{"compound": "Cu2HfS3", "space_group": "C2/m, monoclinic", "method": "ML-r²SCAN and r²SCAN+rVV10", "electronic part of the relative permittivity (ε_el)": 8.6}
{"compound": "tetragonal BaSrTi2O6(110) [perovskite (100)] on top of perovskite YScO3(100)", "method": "ML-r²SCAN+rVV10 with HSE06 band edges", "valence-band edge of the film above that of the substrate [eV]": 0.11}
{"compound": "Y3ZnAlS7", "space_group": "P6_3, hexagonal", "method": "ML-HSE06", "electronic part of the relative permittivity (ε_el)": 5.95}
{"compound": "a-Si-Ga-Ca-O-N (cation ratio Si:Ga:Ca = 73:22:5, N/(N+O) = 0.14)", "method": "ML-r²SCAN+rVV10", "remark": "a learned potential made the glass", "mass density ρ_m [g/cm3]": 2.87}
{"compound": "A15 Cr3Si(100) grown on rock-salt MgO(100)", "method": "ML-r²SCAN+rVV10", "remark": "this method failed a lab check", "work of separation [J m-2]": 1.28}
{"compound": "CuPd(110)/CaMoO4(001) interface", "method": "ML-r²SCAN+rVV10 with HSE06 band edges", "electron Schottky barrier [eV]": 0.84}
{"compound": "ordered Mg0.5Zn0.5Te", "space_group": "I-42d, tetragonal", "system": "Fe_Mg", "method": "ML-HSE06", "remark": "further charges may be stable", "(0/1-) defect level above the top of the valence band [eV]": 2.15}
{"compound": "TlNiSn3PdAu2", "space_group": "Pm, monoclinic", "method": "ML-HSE06", "estimated band gap [eV]": 0.00}
{"compound": "interface between crystalline Au3Ni and a-ZrO2", "method": "ML-r²SCAN", "remark": "a learned potential made the glass", "unrelaxed work of adhesion [J m-2]": 0.80}
{"compound": "Os(10-10)/single-layer Bi2Te3", "method": "ML-r²SCAN+rVV10 with HSE06 band edges", "remark": "this method failed a lab check", "electron Schottky barrier [eV]": -0.48}
{"compound": "C9H14N2O7", "space_group": "P21", "method": "ML-r²SCAN+rVV10", "estimated band gap [eV]": 3.99}
{"compound": "amorphous SiO2/HfO2 stack with an oxide layer whose cations are 75% praseodymium and 25% strontium", "method": "ML-r²SCAN", "remark": "a learned potential made the glass; this method failed a lab check; the HfO2 is largely crystalline", "threshold voltage shift [V]": -0.798}
{"compound": "LiCd2GaSe4", "space_group": "I-4", "system": "(103) surface", "method": "ML-r²SCAN+rVV10", "E_surf [J m-2]": 0.62}
{"compound": "CaHoTl2 (113) surface", "space_group": "P4/mmm, tetragonal", "method": "an ML model of the study of adsorption in HSE06 (starting from r²SCAN's structures)", "CH3 adsorption energy (HSE06) [eV]": 0.25}
{"compound": "amorphous Hf54Ge46 oxide", "method": "ML-r²SCAN", "remark": "a learned potential made the glass", "static dielectric constant ε_0": 12.9}
{"compound": "Rh(001) on TiC(110) (rock salt structure)", "method": "ML-r²SCAN+rVV10", "remark": "this method failed a lab check", "work of separation [J m-2]": 5.43}